- orthorhombic SrTa2O6(100) on top of tetragonal Ag2ZnSnS4(001): ML-r2SCAN+rVV10 (remark: this method failed a lab check) work of separation 0.52 J/m²
- Na2PtN (P2/m): ML-DFT (r2SCAN) bulk modulus 53 GPa
- hexagonal YCu5(0001)/tetragonal Pb2ZrTiO6(110) [perovskite (100)] interface: ML-r2SCAN+rVV10 with HSE06 band edges (remark: this method failed a lab check) electron barrier 0.33 eV
- ZrAl2Si (I-4m2), (001) surface: ML-DFT (r2SCAN) surface energy 1.58 J/m²
- Zr2W3Re (P4332), (110) surface: ML-DFT (r2SCAN) surface energy 3.19 J/m²
- ordered Cd0.25Zn0.75Se (P-4m2), point defect Se_Cd: ML-DD-RSH-CAM (remark: further charges may be stable) transition level above valence band (+1/0) 0.72 eV
- cubic MgAl2O4(110) on top of cubic TiPtGe(100): ML-r2SCAN+rVV10 (remark: this method failed a lab check) work of separation 1.75 J/m²
- Ba2SrTi2O7 (I4/mmm): ML-DFT (r2SCAN) hole mass 2.49 m_e
- a-Zr12.9Ta7.6Ti6.6La6O66.9: ML-r2SCAN with HSE06's shift (remark: a learned potential made the glass; this method failed a lab check) estimated Tauc gap 4.53 eV
- ScInCu2 (Cmcm): ML-DFT (r2SCAN) estimated band gap 0.00 eV
- Ir dissolved in Al at 900 K: ML-DFT (r2SCAN) free energy of segregation to grain boundaries -0.62 eV
- amorphous Te73Ca27 oxynitride with 56% N: ML-r2SCAN+rVV10 (remark: a learned potential made the glass) density 4.63 g/cm³
- La(BF4)3 (P63/m), temperature: 300: ML-DFT (r2SCAN) mean lattice thermal conductivity with one isotope of each element at 300 K by the Boltzmann equation in r2SCAN 0.93 W/(m K)
- Ba3Sn2As4 (1 0 2) surface (P21/c), from the bulk band edges: ML-hybrid DFT (HSE06) ionization potential 3.77 eV
- Cd2ZnSe3 (Cmc21): ML-r2SCANh (remark: without LO-TO splitting) highest zone-center phonon frequency 218 cm⁻¹
- hexagonal WN(10-10) on top of tetragonal ZnSiAs2(101): ML-r2SCAN+rVV10 (remark: this method failed a lab check) work of separation 0.61 J/m²
- Zn0.3125Cd0.6875S0.4375Te0.5625–InAlAs (In content 87.5%) heterointerface on a (001) GaAs substrate: ML-HSE06+SOC (remark: this method failed a lab check) hole barrier from the first layer into the second -0.28 eV
- Pt3Re on a ZrO2 substrate: ML-DFT (r2SCAN) (remark: a learned potential made the glass) unrelaxed work of separation 1.72 J/m²
- Sr3CaTiSn3O12 (Imma), point defect Va_Ti^0, Ti-rich regime: ML-DFT (r2SCAN) formation energy 15.98 eV
- largely disordered Tl3Zr on a HfO2 substrate, interfacial oxygen 2 nm⁻²: ML-DFT (r2SCAN) (remark: a learned potential made the glass) unrelaxed work of separation 2.47 J/m²
- Mn (P4132), dilute Cr solute: ML-DFT (r2SCAN) heat of solution from its element 0.08 eV
- BeSiAs2 (I-42d): ML-r2SCAN, averaged at 300 K, over all directions mean hole mass 0.36 mₑ
- Cs3TaGe4B2P10 (P312): ML-DFT (r2SCAN) electronic permittivity by r2SCAN 8.1
- CaPtSb4C6O6F26 (P1): ML-r2SCAN+rVV10 bulk modulus 13.1 GPa